Estimated by a model fitted to DFT

| Compound | Functional | Work of separation (WoS) [J m⁻²] |
|---|---|---|
| CsCl-type TbZn (100) on top of tetragonal TiAl3 (112) | surrogate r²SCAN+rVV10 | 2.7 |